A fitted model's guesses for known or invented materials (not calculations):

Task: estimate the ML-r2SCAN+rVV10 result for glassy HfO2-ZrO2-Na2O (molar ratio 82.3:13.5:4.2) (remark: a learned potential made the glass).
Answer: E-modulus 140 GPa

Task: estimate the ML-r2SCAN+rVV10 result for F-43m BP(111)B/P-3m1 ZrSe2(0001) (remark: this method failed a lab check).
Answer: work of separation W_sep 0.48 J/m2

Task: estimate the ML-RPBE result for the (0001) surface of Ti3Pt4BiGe4 (space group R3m).
Answer: E_ads(N) from RPBE 0.52 eV

Task: estimate the ML-r2SCAN+rVV10 result for strontium tetrafluoroborate (Sr(BF4)2) (space group P-3m1, trigonal).
Answer: conduction-band effective mass 0.66 m₀